Estimated by a model fitted to DFT

{"formula": "3C-SiC", "case": "complex of the B_C substitutional defect and the Sn-on-C substitution at nearest-neighbour separation", "xc": "estimated HSE06", "remark": "shallow levels aren't counted", "+1/0 thermodynamic level (from VBM) [eV]": 1.05}
{"formula": "α-Al2O3", "case": "1NN complex of Be on the Al sublattice with an extra Na atom between lattice sites", "xc": "ML-HSE06", "remark": "shallow levels aren't counted", "+1/0 ionization level above the VBM [eV]": 0.77}